Machine-learning estimates, not calculations

{"compound": "antiferrodistortive SrTiO3", "system": "aluminum–beryllium complex (Al_{Ti}–Be_{Ti})", "method": "ML-predicted HSE06", "binding energy (positive if they attract) (between neutral defects) [eV]": 0.67}
{"compound": "diamond cubic Si", "system": "antimony–sodium complex (Sb_{Si}–Na_{i})", "method": "surrogate HSE06", "binding energy (positive if they attract) (Sb_Si(+1) + Na_i(+1) → Sb_Si–Na_i(+2)) [eV]": -0.39}
{"compound": "monoclinic HfO2", "space_group": "P21/c", "system": "interstitial Cu next to interstitial Li", "method": "ML-estimated HSE06", "binding energy (positive if they attract) (Cu_i(+1) + Li_i(+1) → Cu_i–Li_i(+2)) [eV]": 0.01}
{"compound": "β-Si3N4", "system": "zirconium–hydrogen complex (Zr_{Si}–H_{i})", "method": "ML-predicted HSE06", "binding energy (positive if they attract) (between neutral defects) [eV]": 0.63}
{"compound": "alpha-quartz SiO2", "space_group": "P3_221, trigonal", "system": "bromine–sulfur complex (Br_{O}–S_{O})", "method": "ML-estimated HSE06", "binding energy (positive if they attract) (Br_O(+1) + S_O(+1) → Br_O–S_O(+2)) [eV]": -0.34}
{"compound": "C-type Y2O3", "system": "carbon–beryllium complex (C_{Y}–Be_{i})", "method": "ML-HSE06", "binding energy (positive if they attract) (between neutral defects) [eV]": 3.51}
{"compound": "HfSiO4", "space_group": "I4_1/amd, tetragonal", "system": "niobium–nitrogen complex (Nb_{Hf}–N_{i})", "method": "ML-predicted HSE06", "binding energy (positive if they attract) (Nb_Hf(+1) + N_i(+1) → Nb_Hf–N_i(+2)) [eV]": -0.01}
{"compound": "4H-SiC", "system": "sulfur–yttrium complex (S_{C}–Y_{Si})", "method": "surrogate HSE06", "binding energy (positive if they attract) (S_C(+1) + Y_Si(-1) → S_C–Y_Si(0)) [eV]": 1}
{"compound": "wurtzite AlN", "space_group": "P63mc", "system": "Ga on N's site next to O on N's site", "method": "ML-estimated HSE06", "binding energy (positive if they attract) (Ga_N(+4) + O_N(+1) → Ga_N–O_N(+5)) [eV]": -1.55}
{"compound": "β-Ga2O3", "space_group": "C2/m", "system": "As on O's site next to a vacancy of Ga", "method": "ML-predicted HSE06", "binding energy (positive if they attract) (As_O(0) + v_Ga(-3) → As_O–v_Ga(-3)) [eV]": 1.26}
{"compound": "rutile TiO2", "system": "copper–titanium complex (Cu_{i}–Ti_{i})", "method": "ML-estimated HSE06", "binding energy (positive if they attract) (Cu_i(+1) + Ti_i(+3) → Cu_i–Ti_i(+4)) [eV]": 0.19}
{"compound": "monoclinic ZrO2", "space_group": "P21/c", "system": "Ba on Zr's site next to Mg on Zr's site", "method": "ML-HSE06", "binding energy (positive if they attract) (Ba_Zr(0) + Mg_Zr(-2) → Ba_Zr–Mg_Zr(-2)) [eV]": 1.54}
{"compound": "α-Al2O3", "space_group": "R-3c, rhombohedral", "system": "lithium–hydrogen complex (Li_{Al}–H_{i})", "method": "ML-estimated HSE06", "binding energy (positive if they attract) (Li_Al(+1) + H_i(+1) → Li_Al–H_i(+2)) [eV]": 0.62}
{"compound": "c-BN", "system": "oxygen–chlorine complex (O_{N}–Cl_{i})", "method": "surrogate HSE06", "binding energy (positive if they attract) (O_N(+1) + Cl_i(-1) → O_N–Cl_i(0)) [eV]": 2.61}
{"compound": "wurtzite GaN", "space_group": "P63mc", "system": "Na on Ga's site next to Si on Ga's site", "method": "estimated HSE06", "binding energy (positive if they attract) (Na_Ga(-1) + Si_Ga(+1) → Na_Ga–Si_Ga(0)) [eV]": 0.84}
{"compound": "HfZrO4", "space_group": "Pc", "system": "interstitial H next to interstitial K, an ordered alloy", "method": "ML-predicted HSE06", "binding energy (positive if they attract) (Fermi level at the host's own trapped hole's level) [eV]": -0.07}